Machine-learning estimates, not calculations

{"compound": "TiRe(100)/Ir3Si(101) interface", "method": "ML-estimated r2SCAN+rVV10", "ideal work of separation [J m-2]": 5.39}